## Ba₆Mg₄Ni₁₄Sn₅B₂ [R3̄m]
ML-r2SCAN results
electron-phonon resistivity at 300 K: 67 μΩ-cm

## Hf₃N₂ [R3̄c]
ML-r2SCAN results
electron-phonon resistivity at 300 K: 41.0 μΩ-cm

## Hf2Pu5N7 [C2/m]
ML-r2SCAN results
electron-phonon resistivity at 300 K: 85 μΩ-cm

## In₆GaTiO₁₂ [R3̄]
ML-r2SCAN results
electron-phonon resistivity at 300 K: 24.4 μΩ-cm

## Mg₂Ir₁₂Sb₇ [P6̄]
ML-r2SCAN results
electron-phonon resistivity at 300 K: 108 μΩ-cm

## Cu7LaO8 [Fm-3m]
ML-PBEsol results
electron-phonon resistivity at 300 K: 38.7 μΩ-cm

## Li₁₂As₃Pt₁₃ [F4̄3m]
ML-r2SCAN results
electron-phonon resistivity at 300 K: 40.7 μΩ-cm

## ScIn₃ [Pm3̄m]
ML-r2SCAN results
electron-phonon resistivity at 300 K: 15.1 μΩ-cm

## Zr₅NbC₆ [I4̄]
ML-r2SCAN results
electron-phonon resistivity at 300 K: 23.2 μΩ-cm

## Zr₁₂TiAl₃ [P4/mmm]
ML-r2SCAN results
electron-phonon resistivity at 300 K: 82 μΩ-cm

## Y₄In₂CN [P3̄m1]
ML-r2SCAN results
electron-phonon resistivity at 300 K: 45.0 μΩ-cm

## Li₃Ga₇ [R3̄m]
ML-PBEsol results
electron-phonon resistivity at 300 K: 21.1 μΩ-cm

## Zr₄Bi₅ [Cm]
ML-PBEsol results
electron-phonon resistivity at 300 K: 76 μΩ-cm

## MnHf₇ [Fm3̄m]
ML-PBEsol results
electron-phonon resistivity at 300 K: 66 μΩ-cm

## Y2O [P4/mmm]
ML-r2SCAN results
electron-phonon resistivity at 300 K: 65 μΩ-cm

## FeNi₂As₂ [Pmma]
ML-PBEsol results
electron-phonon resistivity at 300 K: 35.0 μΩ-cm